Neural-network predictions for possibly hypothetical materials (not simulated directly):

When amorphous In42Mg35Sn23 oxide is calculated with ML-r2SCAN with HSE06's shift (remark: a learned potential made the glass; this method failed a lab check), the predicted Tauc gap is 2.5 eV.

We ran ML-r2SCAN+rVV10 with HSE06 band edges on a Pt(111) coating on zabuyelite-type Li<sub>2</sub>CO<sub>3</sub>(001) and found that its electron barrier is 5.0 eV.

When Li at the Cd position in Cd<sub>4</sub>MgS<sub>5</sub> [R3m] (in the growth environment that most promotes this defect) is calculated with ML-r2SCAN+rVV10 with HSE06 band edges (remark: further charges may be stable), the formation energy with Fermi level in mid gap is 0.3 eV.

When the (001) Be<sub>9</sub>Rb<sub>6</sub>S<sub>12</sub>NO<sub>2</sub> surface [P2<sub>1</sub>] (from the bulk band edges) is calculated with ML-HSE06, the ionization energy is 4.1 eV.

When amorphous Si55Mg25Y20 oxynitride with 20% N is calculated with ML-r2SCAN+rVV10 (remark: a learned potential made the glass), the formation energy is -2.8 eV/atom.

We ran ML-r2SCAN with HSE06 band edges on Sm at the Al position in AlCd<sub>2</sub>AgS<sub>4</sub> [I-42m] (in the growth environment that most promotes this defect) (remark: further charges may be stable) and found that its formation energy with Fermi level in mid gap is 1.4 eV.

When Zn<sub>6</sub>RuTi [Fm-3m] is calculated with ML-r²SCAN, the shear modulus is 55 GPa.

When Au<sub>5</sub>Pd<sub>5</sub>Y<sub>2</sub> [Pmmm] is calculated with ML-r²SCAN, the bulk modulus is 141 GPa.